{"compound": "Y4HfZr5", "space_group": "Immm", "method": "ML-LDA", "K_0 [GPa]": 70}
{"compound": "BaTiAl2Ni6", "space_group": "P-3m1", "method": "ML-r2SCAN", "K_0 [GPa]": 74}
{"compound": "NbGe6", "space_group": "P3", "method": "ML-PBEsol", "K_0 [GPa]": 82}
{"compound": "TiRh2Pt", "space_group": "I4/mmm", "method": "ML-r2SCAN", "K_0 [GPa]": 258}